Learned estimates of DFT results.

We ran ML-r2SCAN+rVV10 with HSE06 band edges on a H interstitial (H_i) in Mg3 S1 Se2 [Cc] (at the chemical potential limit most favorable to the defect) (remark: further charges may be stable) and found that its formation energy with Fermi level in mid gap is 1.95 eV.
We ran an ML model of the study of a defect (r2SCAN, against HSE06's band edges, with one trapped carrier's self-interaction removed) on interstitial Rh in Al2GeO5 [C2/c] (remark: further charges may be stable) and found that its defect's formation energy in mid-gap, under the growth that favours it is 6.04 eV.